Calculated results with some random noise added

According to approximate HSE, an Y_Zr-F_O pair in O4SiZr (space group I41/amd, tetragonal) has an Eb (neutral pair from neutral constituents, positive = bound) of 5.39 eV.
According to approximate HSE, a Ga_Al-C_O pair in alpha-Al2O3 has a (-/2-) thermodynamic transition level below the conduction band edge of 2.67 eV.
According to approximate HSE, In migration by the interstitial mechanism in Y3Al5O12 (space group Ia-3d) (garnet, charge +1) has a barrier to long-range migration in three dimensions of 0.82 eV.
According to approximate HSE, B on Al's site next to Hf on Al's site in wurtzite AlN (space group P63mc) has an Eb ((B_Al-Hf_Al)^{0} from B_Al^{0} + Hf_Al^{0}, positive = bound) of 0.57 eV.
According to approximate r²SCAN, diffusion of interstitial Co in O2Zr (space group P21/c, monoclinic) (monoclinic, charge state +3, unpaired electrons: 2) (remark: If the spin changes on the way, to 4 unpaired electrons, the barrier in r2SCAN could be as low as 2.93 eV) has a migration barrier in the (1 0 0) plane of 2.71 eV.
At the approximate HSE level, a Mn_Ga-Ge_Ga pair in GaN shows an Eb (neutral pair from neutral constituents, positive = bound) of 1.63 eV.
According to approximate HSE, diffusion of interstitial Na in HfO4Si (space group I41/amd, tetragonal) (zircon-type, charge state +1) has a migration barrier Em in the [0 0 1] direction of 0.11 eV.
According to approximate r²SCAN, diffusion of C-site B via C vacancies in CTi (space group Fm-3m, cubic) (rock-salt) has a barrier to long-range migration in three dimensions of 2.4 eV.
According to approximate HSE, a N_O-Hf_Si pair in low quartz (O2Si) has an Eb ((Hf_Si-N_O)^{+} from Hf_Si^{0} + N_O^{+}, positive = bound) of 0.03 eV.
At the approximate HSE level, N on O's site next to a vacancy of O in cubic Y2O3 (space group Ia-3) shows a (2+/+) thermodynamic transition level below the conduction band edge of 4.15 eV.
At the approximate HSE level, a Lu_Hf-La_Hf pair in monoclinic HfO2 (space group P21/c, monoclinic) shows an Eb ((La_Hf-Lu_Hf)^{2-} from La_Hf^{-} + Lu_Hf^{-}, positive = bound) of 0.22 eV.
According to approximate HSE, diffusion of interstitial H in MgO (charge state -1) has a barrier to long-range migration in three dimensions of 0.18 eV.
At the approximate HSE level, a H_i-Te_Si pair in Si shows an Eb (neutral pair from neutral constituents, positive = bound) of 2.04 eV.
According to approximate HSE, a F_i-As_Si pair in 4H-CSi has an Eb (Fermi energy at the valence band edge, positive = bound) of -0.47 eV.
At the approximate HSE level, a Mg_Zn-Cl_O pair in OZn shows an Eb (Fermi energy at the valence band edge, positive = bound) of 0.02 eV.
At the approximate HSE level, a N_O-F_O pair in sinoite (N2OSi2) shows an Eb ((F_O-N_O)^{+} from F_O^{+} + N_O^{0}, positive = bound) of 0.3 eV.